Estimated by a model fitted to DFT

{"compound": "Pd3B(001)/Pd4Se(110) interface", "method": "ML-r²SCAN+rVV10", "work of separation per unit area [J/m2]": 3.28}
{"compound": "CuSe2(101)/Al(100) interface", "method": "ML-r²SCAN+rVV10", "work of separation per unit area [J/m2]": 1.97}
{"compound": "C2/m CuAl(11-2) on P63/mmc PtSn(10-11)", "method": "ML-r²SCAN+rVV10", "work of separation per unit area [J/m2]": 3.12}
{"compound": "Ni3Si(100)/Ta2C(10-10) interface", "method": "ML-r²SCAN+rVV10", "work of separation per unit area [J/m2]": 5.98}
{"compound": "Hf(0001) on HfO2(001) (tetragonal zirconia structure)", "method": "ML-r²SCAN+rVV10", "remark": "this method failed a lab check: a work of adhesion's change between two substrates", "interface separation energy [J/m2]": 2.42}
{"compound": "SrTl(110)/Rb3AuO(110) interface", "method": "ML-r²SCAN+rVV10", "remark": "this method failed a lab check: work of separation", "work of separation per unit area [J/m2]": 0.82}
{"compound": "InGaSb2(112) [zincblende (110)]/MgSe2(110) interface", "method": "ML-r²SCAN+rVV10", "work of separation per unit area [J/m2]": 0.84}
{"compound": "Ta2B(001)/SrSnO3(010) interface", "method": "ML-r²SCAN+rVV10", "remark": "this method failed a lab check: work of separation", "work of separation per unit area [J/m2]": 4.12}
{"compound": "TiB(001)/FePt(001) interface", "method": "ML-r²SCAN+rVV10", "work of separation per unit area [J/m2]": 5.12}
{"compound": "ZrTe3(001)/SrCl2(110) interface", "method": "ML-r²SCAN+rVV10", "remark": "this method failed a lab check: work of separation", "work of separation per unit area [J/m2]": 0.26}
{"compound": "Nb2GaC(0001)/YCu5(11-21) interface", "method": "ML-r²SCAN+rVV10", "work of separation per unit area [J/m2]": 3.74}
{"compound": "Bi3Se4(0001)/PtSb(10-10) interface", "method": "ML-r²SCAN+rVV10", "work of separation per unit area [J/m2]": 0.28}
{"compound": "TiSi2(111) [Fddd]/SrMg2Bi2(10-11) interface", "method": "ML-r²SCAN+rVV10", "remark": "this method failed a lab check: work of separation", "work of separation per unit area [J/m2]": 0.98}
{"compound": "Fm-3m ZrB12(111) on F-43m AgI(111)B", "method": "ML-r²SCAN+rVV10", "remark": "this method failed a lab check: work of separation", "work of separation per unit area [J/m2]": 0.9}
{"compound": "Pm-3n Mo3Ga(110) on Pm-3m LaPb3(110)", "method": "ML-r²SCAN+rVV10", "work of separation per unit area [J/m2]": 3.05}
{"compound": "In(101) on MoO3(100) (molybdite structure)", "method": "ML-r²SCAN+rVV10", "remark": "this method failed a lab check: a work of adhesion's change between two substrates", "interface separation energy [J/m2]": 0.78}
{"compound": "P63/mmc Os(0001) on Pnma ZrPtGe(001)", "method": "ML-r²SCAN+rVV10", "work of separation per unit area [J/m2]": 4.01}
{"compound": "NbIr(101)/V6Si5(010) interface", "method": "ML-r²SCAN+rVV10", "work of separation per unit area [J/m2]": 4.58}
{"compound": "MnPt(101)/AlPO4(10-10) interface", "method": "ML-r²SCAN+rVV10", "remark": "this method failed a lab check: work of separation", "work of separation per unit area [J/m2]": 0.7}
{"compound": "TiW(100) [bcc (100)]/CuAu3(100) interface", "method": "ML-r²SCAN+rVV10", "work of separation per unit area [J/m2]": 4}
{"compound": "cubic C(111)/InP(111)B interface", "method": "ML-r²SCAN+rVV10", "work of separation per unit area [J/m2]": 1.08}
{"compound": "NdZn(111)/In(001) interface", "method": "ML-r²SCAN+rVV10", "work of separation per unit area [J/m2]": 2.02}
{"compound": "Fm-3m La(111) on Pm-3n Nb3Au(111)", "method": "ML-r²SCAN+rVV10", "work of separation per unit area [J/m2]": 2.97}
{"compound": "Pmmn Cu3Al(021) on Fm-3m Ag(100)", "method": "ML-r²SCAN+rVV10", "work of separation per unit area [J/m2]": 2.27}
{"compound": "Fm-3m Cu(111) on Pm-3m PdCu3(100)", "method": "ML-r²SCAN+rVV10", "work of separation per unit area [J/m2]": 3.4}
{"compound": "Os(10-10)/PdTe(0001) interface", "method": "ML-r²SCAN+rVV10", "work of separation per unit area [J/m2]": 3.35}
{"compound": "Pnma ZrPtGe(101) on Cmc21 MoP2(010)", "method": "ML-r²SCAN+rVV10", "work of separation per unit area [J/m2]": 2.18}
{"compound": "Cu(110)/Mg3P2(110) interface", "method": "ML-r²SCAN+rVV10", "remark": "this method failed a lab check: work of separation", "work of separation per unit area [J/m2]": 1.86}
{"compound": "SrSi6N8(010)/TlF(100) interface", "method": "ML-r²SCAN+rVV10", "work of separation per unit area [J/m2]": 0.37}
{"compound": "W2C(111)/SrZrN2(10-14) interface", "method": "ML-r²SCAN+rVV10", "remark": "this method failed a lab check: work of separation", "work of separation per unit area [J/m2]": 2.9}
{"compound": "V2O5(001)/CaSO4(001) interface", "method": "ML-r²SCAN+rVV10", "work of separation per unit area [J/m2]": 0.2}
{"compound": "PtSe2(0001)/Ni3P(100) interface", "method": "ML-r²SCAN+rVV10", "work of separation per unit area [J/m2]": 1.37}